Estimates, from a fitted model

# ML-estimated Debye temperature Θ_D [kelvins]; ML-estimated modulus of compression [GPa]; ML-estimated total thermal conductivity [W/(cm K)]; ML-estimated rigidity modulus [GPa]; ML-estimated enthalpy of formation [eV per atom]
Si2CAs [P6_3/mmc] is 480 78 0.356 66 -0.15
Mn6Mo6C is 420 230 0.051 101 -0.08
Na3As2P5B4Mn3 is 330 44 0.056 27.4 -0.41
CeSi2Mo2N [P4/mmm] is 410 170 0.087 96 -0.8
LaPd2Sn is 190 90 0.093 23.6 -0.9
MgSi2Ir2 is 340 190 0.224 84 -0.71
Ta0.97Re0.03 is 260 200 0.382 74 -0.04
EuMn4Ge12 is 350 90 0.063 56 -0.20
CeLaCu4 is 200 63 0.171 19.1 -0.20
SmAl2Cu is 380 80 0.248 52 -0.47
Na1.9Ag0.1O is 430 50 0.0368 26.4 -1.4
SbSe1.84S0.16 is 170 29 0.0087 13.9 -0.21
Cr0.7Ru0.3 is 480 230 0.103 96 0.03
Nb4NiGe is 400 200 0.118 99 -0.33
TiCe2 is 170 34 0.080 18.0 -0.06
Na0.33Sm0.67Cu3Ba4O12 is 350 90 0.0145 40.7 -1.9